In place of calculations or measurements, all entries below give a machine-learned model's estimate of what the named method would yield. Some random noise has been added.

Density functional theory with surrogate hybrid DFT (HSE06) puts the binding energy (positive if they attract) (between neutral defects) for Ca on Si's site next to interstitial B in zinc-blende SiGe (F-43m, an ordered alloy) at 3.79 eV.
In the case of the WGe₂ (MoSi2 type)/Si(111) interface with Ga on a host lattice site (remark: an idealized interface), the interface segregation energy from surrogate DFT (r2SCAN) is -0.6 eV.
Modelling an interstitial Zr atom at the junction of Nb₅Si₃ and Ge(111) (remark: an idealized interface) with surrogate DFT (r2SCAN), one finds that the segregation energy (minimum dopant energy over interface sites minus its energy within the semiconductor) is about -2.22 eV.
We report the surrogate DFT (r2SCAN) segregation energy (final minus initial energy as the dopant leaves the semiconductor interior for the best interface site) for Ti (hcp) on Si(110) with the Li interstitial at the interface (remark: an idealized interface) as -0.25 eV.
Method: surrogate DFT (r2SCAN); property: relaxed film-substrate work of separation; structure: Tl(0001) deposited over a sheet density of 3.7e14 H atoms per cm² on MgB₂(101̄1) (aluminium diboride type) (remark: not checked against measurements); value: 0.76 J/m^2.
Based on surrogate hybrid DFT (HSE06), the binding energy of the complex for neutral pair from neutral constituents (energy released on pairing) for a complex of interstitial Mn and La at the Al position in wurtzite AlN (P6_3mc, hexagonal) is estimated at about 0.7 eV.
In this work, the binding energy (positive = bound) for neutral defects for a complex of Pd at an interstitial site and Cl incorporated on the O sublattice in hexagonal lanthanum sesquioxide at the surrogate hybrid DFT (HSE06) level is 0.66 eV.
Note that the surrogate hybrid DFT (HSE06) neutral-interstitial binding energy for a monovacancy with three Ga substituted in its first shell in diamond cubic elemental silicon after capturing interstitial S is 6.3 eV.
